- (001)-oriented YCoRh surface (C2): ML-r²SCAN surface energy σ 1.73 J/m²
- ReCu3 (P63/mmc), (20-21) surface: ML-r²SCAN surface energy σ 1.89 J/m²
- Au2HfAl6 (Immm): ML-r²SCAN formation enthalpy -0.38 eV/atom
- Tl2AgGaSb2Te2Se4 (P-3m1): ML-r²SCAN static k value 90
- Rh3Pd2B2 (P-1): ML-r²SCAN Drude plasma frequency 3.97 eV
- CaCoFeF6 (P4_2nm), temperature: 300 K: ML-r2SCAN+U isotopically pure lattice thermal conductivity 3.8 W/m-K
- CsAgO2 (P63/mmc): ML-r2SCANh optical permittivity ε_opt 3.68
- RhTe2 on AlP(001): ML-r²SCAN interfacial energy per unit area (γ_int) 0.75 J/m²
- Na2VSiO5 (P4/nmm), neutral O vacancy, O-rich: ML-r2SCAN+U E_f 4.91 eV
- amorphous As62Zr27Al11 oxide: ML-r2SCAN+rVV10 (remark: a learned potential made the glass) dens. 4.24 g/cm³
- monolayer PtS2 on RhTe2: ML-r2SCAN+rVV10 work of separation without relaxation 0.34 J/m²
- Ca3(PO4)2 (R-3m), F on O's site, in the growth that favours it most: ML-r2SCAN with HSE06 band edges (remark: further charges may be stable) formation energy (E_F = E_g/2) 1.40 eV
- P42/mnm MgF2(110) on F-43m YNiBi(110): ML-r2SCAN+rVV10 with HSE06 band edges valence band lineup (MgF2 measured from YNiBi) -7.25 eV
- (001)-oriented SrSnO3 surface (Pnma), from the bulk band edges: ML-HSE VBM depth below vacuum 7.37 eV
- W2FeSi2 (P4/mbm), Fe and W on each other's sites, charge: 0: ML-r²SCAN energy cost of swapping two nearby atoms 0.84 eV
- (001)-oriented AgSi2Sb3 surface (Cc): ML-r2SCAN+rVV10 surface energy σ 0.61 J/m²